| Compound | Symmetry | Case | Method | Remark | Result |
|---|---|---|---|---|---|
| a-Te0.64Al0.24Ca0.12O0.687N0.715 | - | - | ML-DFT-r2SCAN | a learned potential made the glass | static dielectric constant 17.1 |
| Ga(010) contact to ML ZrS3 | - | - | ML-r2SCAN+rVV10 with HSE06 band edges | this method failed a lab check | electron barrier 0.12 eV |
| AlSb/Al0.0625Ga0.9375Sb on Al0.8125Ga0.1875As(001) | - | - | ML-HSE06 + SOC | this method failed a lab check | electron barrier from the first layer into the second 0.25 eV |
| orthorhombic Pd3S(001)/rhombohedral RbHoSe2(10-14) | - | - | ML-r2SCAN+rVV10 | this method failed a lab check | work of separation 1.27 J/m² |
| interface between Ni(001) and InTaO4(010) | - | - | ML-r2SCAN+rVV10 with HSE06 band edges | - | electron barrier 1.78 eV |
| Pd3Sn2Sb(0 1 1) | Pnma | - | ML-DFT-r2SCAN | - | adsorption energy of Cl by r2SCAN -0.92 eV |
| MgPt7Ge2As2 | I4/mmm | - | ML-DFT-r2SCAN | - | plasma frequency 4.41 eV |
| a-Ga6Ge10As45Te39 (at.%) | - | - | ML-r2SCAN with HSE06's shift | a learned potential made the glass; this method failed a lab check | estimated Tauc gap 0.72 eV |
| LiMo3Te3 | P63/m | (11-20) surface | ML-r2SCAN+rVV10 | - | work function 4.27 eV |
| Sr3Rh2Ga4(1 0 0) | C2/m | - | ML-DFT-r2SCAN | - | work function 2.61 eV |
| Rb2Nb2P2S11 | P2_1/m | - | ML-r2SCAN+rVV10 | - | hole mass 4.1 m_e |
| NaAg2InF6(1 0 -1) | P2_1/c | - | ML-DFT-r2SCAN | - | surface energy 0.49 J/m² |
| antiperovskite Ti3AlN(100)/cubic La2Hf2O7(110) | - | - | ML-r2SCAN+rVV10 | this method failed a lab check | work of separation 1.29 J/m² |
| ordered GeAs0.25P0.75 | P-1 | - | ML-r2SCAN+rVV10 | - | estimated band gap 0.80 eV |
| interface between Au(001) and NaF(001) | - | - | ML-r2SCAN+rVV10 with HSE06 band edges | - | electron barrier 4.86 eV |
| a-Zr17Si83 (at.%) | - | - | ML-DFT-r2SCAN | a learned potential made the glass | formation energy 0.06 eV/atom |